Estimated by a model fitted to DFT

surrogate HSE predicts that a pair made of a C-on-O substitution and a W-on-Hf substitution in ferroelectric orthorhombic hafnia (remark: shallow levels aren't counted) has a charge-state transition level (3−/4−) referenced to the VBM of 5.36 eV.
ML-estimated HSE gives a pair made of an Al-on-Si substitution and a Sn-on-C substitution in 4H-silicon carbide (remark: shallow levels aren't counted) a charge-state transition level (2+/1+) referenced to the VBM of 0.06 eV.